Surrogate-model predictions (not simulated directly)

With ML-r²SCAN, we obtain for Er3Bi3Ga8 (Immm) a room-temperature resistivity of 49 μΩ cm. With ML-r²SCAN, we obtain for Ta4Ti3Ni2As3Pt12 (Cmce) a room-temperature resistivity of 62 μΩ cm.